Values estimated by a neural network for known or invented materials.

## AgBiSO₂F₆ (space group #14), (1 0 1̄) slab, from the bulk band edges
ML-HSE06 results
ionization potential: 8.1 eV

## CaIn2N2 (space group R-3m), (0001) surface, from the bulk band edges
ML-HSE06 results
ionization potential: 5.1 eV